| Crystal | Functional | Remark | Young modulus [GPa] |
|---|---|---|---|
| non-crystalline Si0.81Al0.1B0.09O1.905 | ML-r²SCAN+rVV10 | a learned potential made the glass | 65 |